Predictions of a model fitted to DFT (not simulated directly).

With ML-r2SCAN shifted to the HSE06 gap, we obtain for SrCuScSe₃ in P2₁/m, monoclinic a birefringence at 589 nm of 0.226.